{"formula": "TaTi2Cr4Ge3Ru2", "sg": "Fm-3m", "xc": "ML-r2SCAN", "single-crystal elastic constant C44 [GPa]": 106.8}
{"formula": "SrMgGaAg2", "sg": "Imm2", "xc": "ML-r2SCAN", "single-crystal elastic constant C44 [GPa]": 19.8}
{"formula": "YAuO2", "sg": "Immm", "xc": "ML-r2SCAN", "single-crystal elastic constant C44 [GPa]": 18.8}
{"formula": "Pd5AuTi4", "sg": "P4/mmm", "xc": "ML-r2SCAN", "single-crystal elastic constant C44 [GPa]": 63.6}
{"formula": "VW6Al6", "sg": "Immm", "xc": "ML-r2SCAN", "single-crystal elastic constant C44 [GPa]": 104.7}
{"formula": "La2Mg4ErIr", "sg": "Amm2", "xc": "ML-r2SCAN", "single-crystal elastic constant C44 [GPa]": 21.1}
{"formula": "Na2MgW2O8", "sg": "P-1", "xc": "ML-r2SCAN+U", "single-crystal elastic constant C44 [GPa]": 33.3}
{"formula": "CaCuAl3", "sg": "I4mm", "xc": "ML-r2SCAN", "single-crystal elastic constant C44 [GPa]": 51.5}
{"formula": "C8H8Cl2CoN4", "sg": "I4122", "xc": "ML-r2SCAN+rVV10", "single-crystal elastic constant C44 [GPa]": 10.9}
{"formula": "Y7Sc4Be3Sn3Ge3", "sg": "R-3m", "xc": "ML-r2SCAN", "single-crystal elastic constant C44 [GPa]": 52.3}
{"formula": "Ba3Ga2Te6", "sg": "C2/c", "xc": "ML-r2SCAN+rVV10", "single-crystal elastic constant C44 [GPa]": 13.4}
{"formula": "Ba4Ga3", "sg": "I-43d", "xc": "ML-r2SCAN+rVV10", "single-crystal elastic constant C44 [GPa]": 10.1}
{"formula": "Ba3Ge4Zn4", "sg": "Immm", "xc": "ML-r2SCAN", "single-crystal elastic constant C44 [GPa]": 36.5}
{"formula": "HgAs2S4", "sg": "P21/c", "xc": "ML-r2SCAN", "single-crystal elastic constant C44 [GPa]": 12.3}
{"formula": "YbCu", "sg": "Pm-3m", "xc": "ML-r2SCAN", "single-crystal elastic constant C44 [GPa]": 32.4}
{"formula": "SrAg2GeSe2O2", "sg": "C2", "xc": "ML-r2SCAN", "single-crystal elastic constant C44 [GPa]": 18.4}